Predictions of a model fitted to DFT for possibly hypothetical materials.

Calculations on tetragonal Ni24Sn4Te4Se3S (P4/mmm, no. 123) with ML-r²SCAN yield a shear modulus of 40.6 GPa.
Calculations on a (221)-oriented surface of tetragonal Ba2Pd3InSb4 (P-4m2, no. 115) with ML-r2SCAN+rVV10 yield a work function of 3.84 eV.
With ML-r2SCAN+U, we obtain for triclinic Ni8MnTi15O32 (P1, no. 1) a formation energy of -2.65 eV per atom.
With ML-r2SCAN+rVV10 with HSE06 band edges, we obtain for P4/nmm LaCuOS(101) on P63mc AlN(10-10) a valence offset (film less substrate) of 1.69 eV.
With ML-r2SCAN+rVV10, we obtain for LaGdO2Br2 (P4mm) a hole mass of 1.87 m_e.
With an ML model of a dielectric-dependent hybrid + spin-orbit coupling, we obtain for KTaxNb1−xO3 (x = 0.75)/BiAlxSc1−xO3 (x = 0.25) grown on PbHf0.75Sn0.25O3(001) (remark: this method failed a lab check) a hole barrier from the first layer into the second of -0.47 eV.
With ML-r2SCAN+rVV10 with HSE06 band edges, we obtain for orthorhombic Cu3Sn(100) on top of hexagonal lithium phosphide (0001) (remark: this method failed a lab check) an electron barrier of 0.36 eV.
Calculations on melt-quenched amorphous Si–Te–Se (30 at.% Si, 29 at.% Te and 41 at.% Se) with ML-r²SCAN (remark: a learned potential made the glass) yield a static dielectric constant of 7.6.
Calculations on monoclinic Cr2SbO(PO4)2 (C2/c, no. 15) with ML-HSE yield an electronic permittivity of 3.50.
With ML-r²SCAN, we obtain for tetragonal CuSn2GaO4 (P-42_1m, no. 113) an electronic permittivity by r2SCAN of 6.50.
With ML-r²SCAN, we obtain for monoclinic Ac3CoO6 (P2_1/m, no. 11) (temperature: 300) a mean lattice thermal conductivity with one isotope of each element at 300 K by the Boltzmann equation in r2SCAN of 2.39 W/(m K).
With ML-r²SCAN, we obtain for orthorhombic YCu6Ga6 (Immm, no. 71) a shear modulus of 69 GPa.
Calculations on the β-PbF2(111)/hexagonal zinc oxide (11-20) interface with ML-r2SCAN+rVV10 with HSE06 band edges yield a valence offset (film less substrate) of -0.71 eV.
Calculations on monoclinic (H3O)2C2O2N8 (C2/m, no. 12) with ML-HSE yield a predicted band gap of 4.01 eV.
With ML-HSE, we obtain for substitutional Zn on the Y site in cubic YN (Fm-3m, no. 225) (remark: further charges may be stable) a transition level above valence band (0/-1) of 0.01 eV.
Calculations on monoclinic LaPu2Al2ZnSiN8 (Cm, no. 8) with ML-r²SCAN yield a shear modulus of 78 GPa.
Calculations on Sr6HfGe3O14 (P1) with ML-HSE yield a predicted band gap of 5.40 eV.
With ML-r2SCAN with HSE06 band edges, we obtain for β-Ga2O3(100) contacted by CoGa3 (remark: this method failed a lab check) an electron barrier of 0.47 eV.
Calculations on amorphous Fe66Ta22P12 with ML-r²SCAN (remark: a learned potential made the glass) yield a formation energy of -0.04 eV/atom.
Calculations on W7Se6S8 (P-62c) with ML-r²SCAN yield a mean linear thermal expansion at 300 K of 7.4 ppm/K.
With ML-r²SCAN, we obtain for a (112)-oriented surface of orthorhombic Ta4Mo3Fe (Pmmm, no. 47) an adsorption energy of H2O by r2SCAN of -0.81 eV.
With an ML model of a dielectric-dependent hybrid + spin-orbit coupling, we obtain for KxNa1−xNbO3 (x = 0.5)/PbSnxTi1−xO3 (x = 0.5) grown on NaTa0.5Sb0.5O3(001) (remark: this method failed a lab check) a hole barrier from the first layer into the second of -1.00 eV.
With ML-r2SCAN with HSE06 band edges, we obtain for substitutional Li on the Mg site in tetragonal SrMgSbF (P4/nmm, no. 129) (in the growth that favours it most) (remark: further charges may be stable) a formation energy with Fermi level in mid gap of -0.12 eV.
Calculations on monoclinic GeO(OH)2 (P2_1/c, no. 14) with ML-r²SCAN yield a predicted band gap of 4.32 eV.